Machine-learning estimates, not calculations

monoclinic ordered Hf0.5Zr0.5O2 (Pc, no. 7), B-Ga pair (B_Hf–Ga_Zr), ordered alloy structure | estimated HSE06 (remark: shallow levels aren't counted) | trap level E_t − E_v (-2/-4) 5.3 eV
quartz (SiO2) (P3_221, no. 154), C-Nb pair (C_O–Nb_Si) | ML-predicted HSE06 (remark: shallow levels aren't counted) | trap level E_t − E_v (+1/0) 2.83 eV
monoclinic HfO2, Br-K pair (Br_O–K_Hf) | ML-predicted HSE06 (remark: shallow levels aren't counted) | trap level E_t − E_v (+3/+2) 0.5 eV
m-ZrO2, Re-H pair (Re_Zr–H_i) | ML-predicted HSE06 (remark: shallow levels aren't counted) | trap level E_t − E_v (+3/+2) 2.58 eV
Si, Se-Cr pair (Se_Si–Cr_i) | surrogate HSE06 (remark: shallow levels aren't counted) | trap level E_t − E_v (+1/0) 1.03 eV
alpha-Al2O3, S-C pair (S_O–C_i) | ML-estimated HSE06 (remark: shallow levels aren't counted) | trap level E_t − E_v (+6/+4) 0 eV
GaN, Hf-vacancy pair (Hf_Ga–V_Ga) | surrogate HSE06 (remark: shallow levels aren't counted) | trap level E_t − E_v (+1/0) 0.79 eV